Estimates from a network trained on simulations for materials that may not exist.

When Mn6GaP2 (P2/m, no. 10) is calculated with ML-r2SCAN, the spectral reflectance R(λ) at 633 nm is 52 %. When Hf4ZnAlC2 (P-6m2, no. 187) is calculated with ML-r2SCAN, the spectral reflectance R(λ) at 633 nm is 46 %. When La2BaAg (P4/mmm) is calculated with ML-r2SCAN, the spectral reflectance R(λ) at 633 nm is 59 %. We ran ML-r2SCAN on SrMgAu4Zn2 (R-3m) and found that its spectral reflectance R(λ) at 633 nm is 77 %.